Within ML-hybrid DFT (HSE06), Sn<sub>2</sub>Ta<sub>2</sub>O<sub>7</sub> in Cmc2<sub>1</sub> is found to have an estimated band gap of 2.9 eV.
a Lu<sub>3</sub>SbO<sub>7</sub>(101) slab in Cmcm was studied in an ML model of the study of adsorption in HSE06+D4 (starting from r2SCAN's structures), where its HSE06+D4 adsorption energy of hydrogen equals -1.1 eV.